rhombohedral CaAlBS₄ in R3̄ by ML-r2SCAN meta-GGA → mh* 2.5 m_0
orthorhombic TiMo₂C₂(130) surface in Immm by ML-r2SCAN meta-GGA → OH adsorption energy using the regularized-restored SCAN (r²SCAN) functional -1.6 eV
Sc(101̄0)/1L SnSe₂ by ML-r²SCAN+rVV10 → unrelaxed separation energy per unit area 7.7 J/m^2
cubic Rh₃Ge in Pm3̄n by ML-r2SCAN meta-GGA → average linear thermal expansivity at T = 300 K 10 ppm/K
amorphous Mg2Sc2O5 on Si by ML-r²SCAN with hybrid band edges (remark: a learned potential made the glass; this method failed a lab check) → ΔEc (insulator relative to the semiconductor) 1.7 eV
a-HfO₂ with a Ga₃Lu overlayer by ML-r2SCAN meta-GGA (remark: a learned potential made the glass; this method failed a lab check) → EWF 3.5 eV
tetragonal SrDyAuSi₃ in P4̄2c by ML-r2SCAN meta-GGA (remark: 4f levels left out) → estimated energy band gap 0.0 eV
rhombohedral SrEu₂(PO₄)₂ in R3̄m by ML-r2SCAN meta-GGA → estimated energy band gap 1.1 eV
rhombohedral Sc₄Ni₃Au(101̄7) surface in R3̄m by ML-r2SCAN meta-GGA → specific surface energy 1.4 J/m^2
triclinic Ca₅La₄Zn₂Ir₃ in P1, neutral Ca vacancy, Ca-rich conditions by ML-r2SCAN meta-GGA → defect formation enthalpy ΔHf 1.3 eV
double perovskite Sr₂CoOsO₆(001) surface in I4/m by ML-r2SCAN meta-GGA → specific surface energy 1.3 J/m^2
PrSF(001)/Bi₂OS₂(001) junction by ML-r²SCAN+rVV10 with HSE06 band edges (remark: 4f levels left out) → ΔEv (film relative to the substrate) -1.0 eV
PtGa₂ contact on AlN(0001̄) by ML-r2SCAN meta-GGA → energy per unit interface area 1.9 J/m^2
tetragonal ordered In₀.₅Al₀.₅F₂ in P4/mbm, diffusion of interstitial In, ion charge: 2, path: the easiest by ML-r²SCAN+rVV10 on a learned potential's paths → diffusion energy barrier 0.3 eV
monoclinic CaMg₂Al₂N₄ in Cm by ML-r2SCAN meta-GGA (remark: without LO-TO splitting) → highest-frequency Γ mode without LO–TO splitting 785 1/cm
Y5ZrSi2 in I4/mcm by ML-r2SCAN meta-GGA → ωp 1.7 eV